Estimated by a model fitted to DFT

estimated HSE06 predicts that Re on Hf's site next to a vacancy of Zr in Hf0.5Zr0.5O2 in hafnia's polar orthorhombic form, with Hf and Zr in alternate (001) planes (remark: shallow levels aren't counted) has a -5/-6 thermodynamic level (from VBM) of 5.41 eV.
ML-HSE06 predicts that substitutional Sb on the Ga sublattice beside a Mn_Ga substitution in wurtzite GaN has a defect-pair binding energy for Mn_Ga(+1) + Sb_Ga(+2) → Mn_Ga–Sb_Ga(+3) of -0.63 eV.
estimated HSE06 gives interstitial H next to interstitial Ni in wurtzite ZnO a binding energy (positive if they attract) (Fermi level at mid-gap) of -0.42 eV.
estimated r2SCAN predicts that interstitial H atoms in orthorhombic NiSi has a kinetic barrier to long-range diffusion of 0.57 eV.
ML-HSE06 gives a complex of chlorine substituting for carbon and sodium substituting for carbon in 3C-SiC [F-43m] a binding energy, neutral complex from neutral partners of 2.57 eV.
ML-estimated HSE06 gives the Li_Ga-Se_P complex in zinc-blende GaP [F-43m] a binding energy for all-neutral constituents of 3.03 eV.
ML-estimated r2SCAN gives migration of interstitial P in MoS2 [P63/mmc] (bulk 2H, charge -1) a rate-limiting migration barrier of 1.06 eV.
ML-HSE06 predicts that substitutional As on the Hf site paired with substitutional Na on the Hf site at nearest-neighbour distance in monoclinic HfO2 [P21/c] (remark: shallow levels aren't counted) has a charge transition level (+1/0) below the conduction band minimum of 5.02 eV.
estimated HSE06 gives the F_N substitutional defect and a single Se atom replacing N on neighbouring sites in cubic BN (remark: shallow levels aren't counted) a transition level above valence band (0/-1) of 4.77 eV.
ML-predicted HSE06 gives interstitially diffusing Co carrying total charge -1 in ZnS [F-43m] (zinc-blende) a hopping barrier for long-range diffusion of 0.71 eV.
ML-HSE06 predicts that Cr on interstitial sites carrying total charge +1 in quartz-type GeO2 has a long-range migration barrier of 0.33 eV.
surrogate HSE06 gives the interstitial Ga atom in the +3 charge state in LiTaO3 (rhombohedral) a migration barrier of 2.04 eV.